## monoclinic NbON (No. 14), temp. 300 K
ML-r2SCAN meta-GGA results
lattice thermal conductivity at a grain size of 100 nm: 12 W/m·K

## trigonal Hg2Pt(OH)6 (No. 147), temp. 300 K
ML-r2SCAN+rVV10 results
lattice thermal conductivity at a grain size of 100 nm: 2.2 W/m·K

## orthorhombic La4NiO8 (No. 65), temp. 300 K
ML-r2SCAN+U results
lattice thermal conductivity at a grain size of 100 nm: 2.7 W/m·K

## monoclinic C2H3CuN4S (No. 14), temp. 300 K
ML-r2SCAN meta-GGA results
lattice thermal conductivity at a grain size of 100 nm: 1.1 W/m·K

## BeTl3Fe3I9F2 (I-4), at 300 K
ML-r2SCAN+U+rVV10 results
lattice thermal conductivity at a grain size of 100 nm: 0.33 W/m·K

## Ba4LaZnSbRuO12 (P1), at 300 K
ML-r2SCAN meta-GGA results
lattice thermal conductivity at a grain size of 100 nm: 1.1 W/m·K

## tetragonal SrMgPF (No. 129), temp. 300 K
ML-r2SCAN meta-GGA results
lattice thermal conductivity at a grain size of 100 nm: 4.2 W/m·K

## orthorhombic Al12Tl3Sb10As5 (No. 44), temp. 300 K
ML-r2SCAN+rVV10 results
lattice thermal conductivity at a grain size of 100 nm: 1.9 W/m·K